Surrogate-model predictions

Within ML-predicted HSE06, Y$_\text{Zr}$–Na$_\text{i}$ in ordered Hf$_{0.5}$Zr$_{0.5}$O$_2$ (No. 7) (alloy in an ordered configuration) is found to have a binding energy (positive if they attract) (Y_Zr(-1) + Na_i(-1) → Y_Zr–Na_i(-2)) of 0.1 eV. I$_\text{O}$–V$_\text{Sn}$ in α-tin monoxide was studied in ML-predicted HSE06, where its binding energy (positive if they attract) (between neutral defects) equals 2.71 eV.